Machine-learning estimates for known or invented materials (not first-principles results)

ML-r²SCAN gives IrHoB (space group Pnma) (remark: 4f levels left out) a predicted band gap of 0.00 eV.
ML-r²SCAN predicts that an InZnAl6NbZr(001) slab (space group P-42m) has a surface energy γ of 1.29 J/m².
ML-r²SCAN predicts that a dilute Ge dopant in bismuth (space group Fm-3m) has an enthalpy of solution from the pure element of 0.65 eV.
ML-r²SCAN gives Mn3Te (space group P-1) a plasma frequency ω_p of 1.77 eV.
ML-r²SCAN gives BeZnS2 (space group Pna2_1) an electronic part of the relative permittivity (ε_el) of 5.20.
ML-HSE predicts that RhAsSe (space group C2/m) has a predicted band gap of 0.67 eV.
ML-r²SCAN gives a TaLa3O7(101) slab (space group Cmcm) a valence band maximum below the vacuum level of 5.87 eV.
ML-r²SCAN gives a Ta3V(331) slab (space group Fm-3m) a surface energy γ of 2.76 J/m².
ML-r²SCAN gives Ni31Ga6Cr6Ti3La6 (space group P4/mmm) a bulk elastic modulus of 135 GPa.
ML-r²SCAN+rVV10 gives P4/mbm Nb3B2(110) on Fm-3m Ni(110) (remark: this method failed a lab check) an ideal work of separation of 5.04 J/m².
ML-r²SCAN gives Y2C (space group P-3m1) (remark: without LO-TO splitting) a maximum zone-center phonon frequency (no LO-TO splitting) of 373 cm⁻¹.
ML-r²SCAN gives Sn9Au8ReLa6Sc3 (space group Imm2) a bulk elastic modulus of 84 GPa.